# Machine-learning estimates for real and hypothetical materials

ML-r2SCAN run on Np3Mg3IrCuAg (P-6) finished: resistivity times mean free path along worst axis = 48.5 ×10⁻¹⁶ Ω m²
ML-r2SCAN run on Rh2IrAl (P4/mmm) finished: resistivity times mean free path along worst axis = 11.7 ×10⁻¹⁶ Ω m²
ML-r2SCAN run on TaPtGe4 (R-3m) finished: resistivity times mean free path along worst axis = 23.3 ×10⁻¹⁶ Ω m²
ML-r2SCAN run on YAlBIrAu (Pnma) finished: resistivity times mean free path along worst axis = 25.7 ×10⁻¹⁶ Ω m²
ML-r2SCAN+rVV10 run on SrLa5P6 (C2/m) finished: resistivity times mean free path along worst axis = 29.7 ×10⁻¹⁶ Ω m²
ML-r2SCAN+rVV10 run on CsCu2Mn3Te6 (C2/m) finished: resistivity times mean free path along worst axis = 58 ×10⁻¹⁶ Ω m²
ML-r2SCAN run on Zr8GeSi7 (P-1) finished: resistivity times mean free path along worst axis = 37.5 ×10⁻¹⁶ Ω m²
ML-r2SCAN run on Au5FeGa6 (Immm) finished: resistivity times mean free path along worst axis = 23.9 ×10⁻¹⁶ Ω m²
ML-r2SCAN+rVV10 run on CaNiAs3 (Amm2) finished: resistivity times mean free path along worst axis = 57 ×10⁻¹⁶ Ω m²
ML-r2SCAN run on Ca3SrB24 (Cmmm) finished: resistivity times mean free path along worst axis = 338 ×10⁻¹⁶ Ω m²
ML-r2SCAN run on LaPr4Ga (P-3m1) finished: resistivity times mean free path along worst axis = 33.7 ×10⁻¹⁶ Ω m²
ML-r2SCAN run on CaMgPtIn (P4/mmm) finished: resistivity times mean free path along worst axis = 15.8 ×10⁻¹⁶ Ω m²
ML-r2SCAN run on Ru4CuN5 (P4/mmm) finished: resistivity times mean free path along worst axis = 39.9 ×10⁻¹⁶ Ω m²
ML-r2SCAN run on B4Pd2Ru8PtRh12 (P4_2/n) finished: resistivity times mean free path along worst axis = 13.7 ×10⁻¹⁶ Ω m²
ML-r2SCAN run on Zr2MnGa8 (I4/mmm) finished: resistivity times mean free path along worst axis = 26.7 ×10⁻¹⁶ Ω m²
ML-r2SCAN run on Ni4Ir (Pbam) finished: resistivity times mean free path along worst axis = 10.9 ×10⁻¹⁶ Ω m²
ML-r2SCAN run on CaAl2Sn (Cmcm) finished: resistivity times mean free path along worst axis = 37.1 ×10⁻¹⁶ Ω m²
ML-r2SCAN run on Ni6SnAl (P4/mmm) finished: resistivity times mean free path along worst axis = 22.5 ×10⁻¹⁶ Ω m²
ML-r2SCAN run on Ga2SrCoAg (P4/mmm) finished: resistivity times mean free path along worst axis = 60 ×10⁻¹⁶ Ω m²
ML-r2SCAN run on Ga3Fe10Ni4Ge5 (R3m) finished: resistivity times mean free path along worst axis = 18.6 ×10⁻¹⁶ Ω m²
ML-r2SCAN run on LaHfGa10 (Pmmm) finished: resistivity times mean free path along worst axis = 23.4 ×10⁻¹⁶ Ω m²
ML-r2SCAN run on Ti3Ni4Sn4As4Pd3 (P3m1) finished: resistivity times mean free path along worst axis = 63 ×10⁻¹⁶ Ω m²
ML-r2SCAN run on HfZrNi2Rh2In2 (P-4m2) finished: resistivity times mean free path along worst axis = 20.0 ×10⁻¹⁶ Ω m²
ML-r2SCAN run on HfIn3B4S (P42/n) finished: resistivity times mean free path along worst axis = 68 ×10⁻¹⁶ Ω m²
ML-r2SCAN run on Rh3PdMg4 (I4/mmm) finished: resistivity times mean free path along worst axis = 11.5 ×10⁻¹⁶ Ω m²
ML-r2SCAN run on CaRhSn (P-42_1m) finished: resistivity times mean free path along worst axis = 24.3 ×10⁻¹⁶ Ω m²
ML-r2SCAN run on Lu2AuS (Cmcm) finished: resistivity times mean free path along worst axis = 51 ×10⁻¹⁶ Ω m²
ML-r2SCAN run on ZrCo3In2 (P-3m1) finished: resistivity times mean free path along worst axis = 46.7 ×10⁻¹⁶ Ω m²
ML-r2SCAN run on CaCuPtP2 (I-4m2) finished: resistivity times mean free path along worst axis = 21.1 ×10⁻¹⁶ Ω m²
ML-r2SCAN+rVV10 run on NbAl2C3 (P6_3/mmc) finished: resistivity times mean free path along worst axis = 83 ×10⁻¹⁶ Ω m²
ML-r2SCAN run on ZrSc6Ti6Ga6Co4 (P6/mmm) finished: resistivity times mean free path along worst axis = 47.5 ×10⁻¹⁶ Ω m²
ML-r2SCAN run on CrPt6Zn (P4/mmm) finished: resistivity times mean free path along worst axis = 11.1 ×10⁻¹⁶ Ω m²